Estimates, from a fitted model

The ML-estimated characteristic Debye temperature of Pr7Al7Au6 takes the value 221 K.
The ML-estimated thermal conductivity of Y2Ru12W7 takes the value 12 W/(m K).
The ML-estimated refraction index of In2Se2H2SO11 takes the value 1.73.
The ML-estimated melting point of Ni2C takes the value 1400 K.
The ML-estimated bandgap of Dy0.33La2.67Al0.5SnS7 takes the value 2.10 eV.
The ML-estimated bandgap of RbBaPSe3 takes the value 3.87 eV.
The ML-estimated thermal conductivity of Ba0.68La0.001F2.32 takes the value 0.47 W/(m K).
The ML-estimated bandgap of NdVS0.3O3.7 takes the value 2.01 eV.
The ML-estimated bandgap of Be0.16Zn0.84O takes the value 3.73 eV.
The ML-estimated bandgap of ErAgMo2Se6 takes the value 1.42 eV.
The ML-estimated melting point of ScI3 takes the value 1100 K.
The ML-estimated formation enthalpy of Ag4Cu9 takes the value 0.04 eV/atom.